# Predictions of a model fitted to DFT for known or invented materials (not simulated directly)

With ML-r²SCAN+rVV10, we obtain for TlInO2 (I-42d) an enthalpy of formation of -1.26 eV/atom. Calculations on crystalline AgRh deposited on SiO2 with ML-r²SCAN (remark: a learned potential made the glass; this method failed a lab check) yield an eWF of 4.43 eV.